Estimated by a model fitted to DFT

compound	space group	system	theory	migration barrier [eV]
orthorhombic YF3	-	interstitial La diffusion, 3+ charge state	surrogate r2SCAN meta-GGA	2.12
θ-Al2O3	-	interstitial Ta diffusion, 5+ charge state	ML-predicted r2SCAN meta-GGA	2.23
polar orthorhombic HfO2	-	migration of the Be_Hf–Vac_Hf pair, 6- charge state	ML-estimated HSE06 hybrid DFT	1.96
cuprite Cu2O	-	interstitial In diffusion, 1+ charge state	ML-estimated r2SCAN meta-GGA	0.42
monoclinic ZrO2	-	interstitial vanadium diffusion, 2+ charge state	estimated r2SCAN meta-GGA	2.76
fcc Al	-	migration of the P_Al–Vac_Al pair	surrogate r2SCAN meta-GGA	0.93
zinc-blende AlAs	-	interstitial Sr diffusion, 2+ charge state	ML-r2SCAN meta-GGA	1.49
rhombohedral LaAlO3	-	interstitial Pt diffusion, 1+ charge state	estimated r2SCAN meta-GGA	1.87
GeO2	P42/mnm	Sb migration by the interstitial mechanism, rutile, charge +5	ML-estimated HSE06 hybrid DFT	1.96
zinc-blende BAs	-	interstitial Si diffusion, 4+ charge state	ML-predicted r2SCAN meta-GGA	2.51
wurtzite AlN	-	interstitial Re diffusion, 2+ charge state	estimated r2SCAN meta-GGA	2.08
4H-SiC	-	interstitial Cr diffusion, 2+ charge state	estimated r2SCAN meta-GGA	2.98